Ni₃AgAs₃ (nickel silver arsenide) in R3̄m by ML-r2SCAN+rVV10 => bulk modulus B0 122 GPa